Formula	Method	Remark	Interface separation energy [J m-2]
P42/nmc ZrO2(101) on P-421m BaSe3(100)	ML-r2SCAN+rVV10	this method failed a lab check	0.62
NiSb2(010)/WN(10-10) stack	ML-r2SCAN+rVV10	this method failed a lab check	0.71
ScN(100)/AlGaN2(100) [wurtzite (11-20)] stack	ML-r2SCAN+rVV10	this method failed a lab check	1.37
TaS2(0001)/BiOI(001) stack	ML-r2SCAN+rVV10	this method failed a lab check	0.24
CaTiO3(100)/SiS2(110) stack, fit 2	ML-r2SCAN+rVV10	this method failed a lab check	0.28
MgS(100)/Ru2Si(001) stack	ML-r2SCAN+rVV10	this method failed a lab check	1.27
SrNb4O6(001)/tetragonal BaTiO3(100) stack	ML-r2SCAN+rVV10	this method failed a lab check	2.55
SrSi6N8(010)/CdAs2(100) stack	ML-r2SCAN+rVV10	this method failed a lab check	1.16
RuAl(110)/AlAs(100) stack	ML-r2SCAN+rVV10	this method failed a lab check	2.65
PtSb(10-10)/MgSb2O6(001) stack	ML-r2SCAN+rVV10	this method failed a lab check	1.32
SnO2(100)/Ru(0001) stack	ML-r2SCAN+rVV10	this method failed a lab check	2.59
Pnma SrGd2O4(001) on Cmcm ZrSi2(001)	ML-r2SCAN+rVV10	this method failed a lab check	1.42
TiN(100)/ScTaO4(010) stack	ML-r2SCAN+rVV10	this method failed a lab check	1.19
Cu2HgGeS4(001)/Co3O4(100) stack	ML-r2SCAN+rVV10	this method failed a lab check	1.47
Al4C3(0001)/RbHoO2(0001) stack	ML-r2SCAN+rVV10	this method failed a lab check	0.19
Au(100)/ScRh3(100) stack	ML-r2SCAN+rVV10	this method failed a lab check	3.64
P63/mmc MoSe2(0001) on Pm-3m ScPt(111)	ML-r2SCAN+rVV10	this method failed a lab check	1.10
Fd-3m NdPt2(110) on I-42d CuGaS2(101)	ML-r2SCAN+rVV10	this method failed a lab check	2.00
NaBr(100)/MgGeO3(11-1) stack, fit 3	ML-r2SCAN+rVV10	this method failed a lab check	0.52
BAs(110)/MnS(100) stack	ML-r2SCAN+rVV10	this method failed a lab check	0.65
I4/mmm Ba3In2O6(001) on Pnma BiAsTe(001)	ML-r2SCAN+rVV10	this method failed a lab check	0.57
Fddd TiSi2(001) on P-3m1 Ag2F(01-11)	ML-r2SCAN+rVV10	this method failed a lab check	2.19
Pm-3m LuPd(110) on Pm-3m SrTiO3(110)	ML-r2SCAN+rVV10	this method failed a lab check	2.16
R-3m TlBiTe2(10-14) on Fm-3m MgO(100), fit 2	ML-r2SCAN+rVV10	this method failed a lab check	0.39